# Output of a DFT surrogate for materials that may not exist

1. Ba$_4$Ca$_2$Bi$_2$As$_3$ [Pma2]: ML-r2SCAN+rVV10 longitudinal sound velocity 3.26 km s⁻¹
2. MgHfSnC [P6$_3$mc]: ML-r2SCAN lowest Drude plasma frequency 1.79 eV
3. Hf$_3$MoN$_6$ [Cmc2$_1$]: ML-r2SCANh, of the electrons alone, at long wavelengths refraction index 2.82
4. SnMo$_6$S$_8$ Chevrel phase: ML-r2SCAN interband imaginary permittivity ε″ at 1 eV 5.04
5. AgCdAlSe$_3$ [Cc]: ML-r2SCAN+rVV10 average volume per atom 25.7 Å^3/atom
6. N$_{26}$H$_{20}$O$_4$ [P$\bar{1}$]: ML-r2SCAN+rVV10 predicted hydrostatic deformation potential of the lowest direct gap (dE/d ln V) 0.52 eV
7. HfNiB$_4$ [Cmmm]: ML-r2SCAN visible light transmittance of a 10 nm film 30.4 %
8. TiNbFeV [P$\bar{6}$]: ML-r2SCAN percentage of solar radiation absorbed by an opaque slab 37.4 %